Machine-learning estimates.

Sr2In3Al3 (Pmmm) was studied in ML-r2SCAN+rVV10, where its shear modulus G equals 29.9 GPa.

Within ML-r2SCAN, MnLi6SiS8 (#216) is found to have a free-carrier plasma frequency of 1.08 eV.